Ca2NiGa in Amm2, #38 by ML-r²SCAN -> volume per atom 24 A^3/atom
Sr2Mn3HF10 in I4/m, #87 by ML-r²SCAN+U -> volume per atom 14 A^3/atom
C28H2O10N28Mo4 in P-1 by ML-HSE06+D3 -> volume per atom 14 A^3/atom
Ca2Pt3GaGe4 in P-4m2, #115 by ML-r²SCAN -> volume per atom 19 A^3/atom
SrOs(PO4)2 in P-1, #2 by ML-r²SCAN+U -> volume per atom 13 A^3/atom
GaPHBr in P3m1, #156 by ML-r²SCAN+rVV10 -> volume per atom 21 A^3/atom
disilicon tritelluride in P-31m, #162 by ML-vdW-DF-cx -> volume per atom 28 A^3/atom
Ca8O7(O2) in R-3m, #166 by ML-r²SCAN -> volume per atom 14 A^3/atom